Crystal  Space group  Functional  Valence-band spin-splitting constant [eV Å]
BaNb2O6 (barium metaniobate)  P-31m  ML-r2SCAN + spin-orbit coupling  0.0000